These calculated values have been blurred a little, so none is exact

When the W_Hf substitutional defect and the Mg_Hf substitutional defect side by side in monoclinic HfO2 is calculated with approximate HSE06, the pair binding energy at total charge -2 is 0.46 eV.